Au$_2$Mg$_3$Ge (space group P4/mmm, No. 123), (201) surface plane by ML-r2SCAN -> surface formation energy 0.8 J m⁻²